monoclinic Cs₃CdCl₅ (space group P2/m, No. 10) by ML-HSE06 -> estimated band gap 5.2 eV
tetragonal sodium diselenide (space group I4/mmm, No. 139) by ML-HSE06 -> estimated band gap 1.2 eV
monoclinic C₁₄H₁₂N₂O₆ (space group P2₁/c, No. 14) by ML-HSE06 -> estimated band gap 3.4 eV
orthorhombic Y₂Se₂S (space group Pnma, No. 62) by ML-G0W0 with spin-orbit coupling -> estimated band gap 1.6 eV
hexagonal La₄GaBi₂N₇ (space group P6̄2m, No. 189) by ML-HSE06 -> estimated band gap 1.0 eV
orthorhombic La₂GdHfO₅N (space group Cmc2₁, No. 36) by ML-HSE06 -> estimated band gap 3.8 eV
trigonal Li₃Ag₁₄GaBr₁₈ (space group P31m, No. 157) by ML-HSE06 with spin-orbit coupling -> estimated band gap 2.1 eV
orthorhombic BeSnN₂ (space group Pna2₁, No. 33) by ML-evGW0 -> estimated band gap 3.1 eV
tetragonal BaCuN (space group P4₂/mmc, No. 131) by ML-HSE06 -> estimated band gap 0.5 eV
orthorhombic SrPb₂Tc₂O₇ (space group Imm2, No. 44) by ML-HSE06 -> estimated band gap 2.1 eV
rhombohedral CsSmS₂ (space group R3̄m, No. 166) by ML-HSE06 (remark: 4f levels left out) -> estimated band gap 3.0 eV
Mg2SrS3 (space group I-4m2) by ML-DD-r2SCANH with spin-orbit coupling -> estimated band gap 4.6 eV